Values estimated by a neural network for possibly hypothetical materials (not first-principles results)

ML-r2SCAN+rVV10 run on P4/mmm TiAl(101) on Fm-3m LaS(100) (remark: this method failed a lab check) finished: work of separation = 1.55 J/m²